Estimated by a model fitted to DFT

Within ML-predicted HSE, interstitial Lu diffusion in 3C-silicon carbide (No. 216) (1+ charge state) is found to have a migration barrier of 1.76 eV.
Within ML-predicted HSE, a substitutional Hf impurity at the In site next to an O vacancy defect (Hf_In–Vac_O) in cubic indium(III) oxide is found to have an association energy (> 0 is attractive) for Hf_In^• + Vac_O^•• -> (Hf_In-Vac_O)^••• of -0.94 eV.
Within estimated r²SCAN, Vac_O-mediated Te_O diffusion in polar orthorhombic hafnia (No. 29) (neutral charge state) is found to have a migration barrier of 3.66 eV.
A substitutional Ca impurity at the Ge site next to Na in an interstitial position (Ca_Ge–Na_i) in rutile germania was studied in ML-HSE, where its association energy (> 0 is attractive) for Fermi level in the middle of the gap equals 1.06 eV.
Fe migration by the interstitial mechanism in AlN (P63mc) (wurtzite, charge +1) was studied in ML-estimated r²SCAN, where its migration barrier equals 1.2 eV.
Within ML-HSE, a substitutional P impurity at the Ga site next to a substitutional S impurity at the As site (P_Ga–S_As) in cubic gallium arsenide is found to have an association energy (> 0 is attractive) for Fermi level at the conduction band minimum of 0.84 eV.
Within ML-predicted HSE, interstitial Ti diffusion in wurtzite gallium nitride (No. 186) (4+ charge state) is found to have a migration barrier of 1.79 eV.
Within ML-predicted HSE, a substitutional Cl impurity at the O site next to a substitutional K impurity at the Ga site (Cl_O–K_Ga) in β-gallium(III) oxide (remark: shallow levels aren't counted) is found to have an ε(2+/1+) − Ev of 0.37 eV.
A substitutional Cl impurity at the As site next to a substitutional Mo impurity at the Al site (Cl_As–Mo_Al) in zinc blende aluminum arsenide (No. 216) was studied in ML-HSE (remark: shallow levels aren't counted), where its ε(3+/2+) − Ev equals 0.22 eV.
A substitutional C impurity at the Si site next to a substitutional S impurity at the N site (C_Si–S_N) in β-silicon nitride was studied in estimated HSE (remark: shallow levels aren't counted), where its Ec − ε(1-/3-) equals 0.89 eV.
Within surrogate HSE, interstitial Nb diffusion in diamond-cubic germanium (No. 227) (neutral charge state) is found to have a migration barrier of 1.53 eV.
A substitutional F impurity at the S site next to a substitutional O impurity at the S site (F_S–O_S) in cubic zinc sulphide was studied in ML-estimated HSE (remark: shallow levels aren't counted), where its ε(1+/1-) − Ev equals 2.69 eV.
Within estimated HSE, Vac_O-mediated C_O diffusion in corundum aluminum oxide (No. 167) (2+ charge state) is found to have a migration barrier of 2.58 eV.
Within ML-estimated r²SCAN, interstitial Pt diffusion in ordered zinc blende InGaAs2 (No. 115) (1+ charge state) is found to have a migration barrier of 0.5 eV.
Within ML-estimated HSE, Cd on Al's site next to interstitial Ni in rhombohedral LaAlO3 (R-3c) is found to have an association energy (> 0 is attractive) for Fermi level at the valence band maximum of 0.08 eV.
H in an interstitial position next to K in an interstitial position (H_i–K_i) in wurtzite beryllium oxide (No. 186) was studied in ML-HSE, where its association energy (> 0 is attractive) for Fermi level at the valence band maximum equals -0.58 eV.